# Values estimated by a neural network for materials that may not exist

Crystal	Symmetry	System	Functional	E_f [eV]
Ru3HfTl4O14	Pmma, no. 51	neutral oxygen vacancy, at the O-rich extreme	ML-DFT-r2SCAN	0.8
zirconia (ZrO2)	Pbcn, no. 60	neutral zirconium vacancy, at the Zr-rich extreme	ML-DFT-r2SCAN	16.1
Sn2NaTe3	C2/m, no. 12	neutral tellurium vacancy, at the Te-rich extreme	ML-r2SCAN+rVV10	1.1
Zn3CaTe4	P-6, no. 174	neutral tellurium vacancy, at the Te-rich extreme	ML-r2SCAN+rVV10	2.9
PtPS3	R-3, no. 148	neutral phosphorus vacancy, at the P-rich extreme	ML-r2SCAN+rVV10	2.1
GdBaO3	R-3c, no. 167	neutral barium vacancy, at the Ba-rich extreme	ML-r2SCAN+rVV10	8.7
Mn2Ti2CaN3	P4/mmm, no. 123	neutral nitrogen vacancy, at the N-rich extreme	ML-DFT-r2SCAN	2.9
PbAs2O7	Pa-3	neutral O vacancy, O-rich	ML-DFT-r2SCAN	1.6
WZn7	P-6m2	neutral Zn vacancy, Zn-rich	ML-DFT-r2SCAN	0.5
ErYSi	P4/nmm, no. 129	neutral erbium vacancy, at the Er-rich extreme	ML-DFT-r2SCAN	1.9
Ba3Zr8N12	P-3m1	neutral Zr vacancy, Zr-rich	ML-DFT-r2SCAN	4.8
Al2CaSiS6	Cccm, no. 66	neutral sulfur vacancy, at the S-rich extreme	ML-DFT-r2SCAN	3.0